Predictions of a model fitted to DFT for real and hypothetical materials (not first-principles results):

| Compound | Space group | Theory | Result |
|---|---|---|---|
| C4H9FNO3P | P212121 | ML-r2SCAN | r2SCAN high-frequency relative permittivity 2.31 |
| Cr2GaBaO4 | P63mc | ML-r2SCAN | optical permittivity ε_opt 5.86 |